Estimates from a network trained on simulations for real and hypothetical materials (not first-principles results):

orthorhombic In4Te3 (010)/hexagonal NbB2 (0001) stack | ML-r²SCAN+rVV10 | shortest interfacial contact distance 2.71 Å
hexagonal Ni3N (0001)/rhombohedral InF3 (0001) stack | ML-r²SCAN+rVV10 | shortest interfacial contact distance 1.94 Å
orthorhombic LaRh (010)/cubic Li2Se (110) stack, lattice match 3 | ML-r²SCAN+rVV10 | shortest interfacial contact distance 2.64 Å
L12 VRh3 (111)/monoclinic CaTiSiO5 (100) stack | ML-r²SCAN+rVV10 | shortest interfacial contact distance 1.87 Å
TiO2 (112) (I41/amd)/orthorhombic AgCu2PS4 (010) stack | ML-r²SCAN+rVV10 | shortest interfacial contact distance 2.05 Å
hexagonal Zr3Al3C5 (0001)/wurtz-kesterite Ag2ZnSiS4 (010) stack | ML-r²SCAN+rVV10 | shortest interfacial contact distance 2.31 Å
cubic HfC (100)/tetragonal Ti2N (111) stack | ML-r²SCAN+rVV10 | shortest interfacial contact distance 2.13 Å
monoclinic Pt6Si5 (001)/cubic AlP (100) stack | ML-r²SCAN+rVV10 | shortest interfacial contact distance 2.29 Å
MAX-phase V2GaC (0001)/tetragonal PdHg (110) stack, lattice match 2 | ML-r²SCAN+rVV10 | shortest interfacial contact distance 2.56 Å
β-ThCl4 (001)/cubic BaSiO3 (100) stack, lattice match 2 | ML-r²SCAN+rVV10 | shortest interfacial contact distance 2.27 Å
tetragonal Sn (110)/orthorhombic PbBr2 (101) stack, lattice match 2 | ML-r²SCAN+rVV10 | shortest interfacial contact distance 2.97 Å
trigonal Pr2O3 (0001)/rhombohedral RbLuO2 (0001) stack | ML-r²SCAN+rVV10 | shortest interfacial contact distance 3.31 Å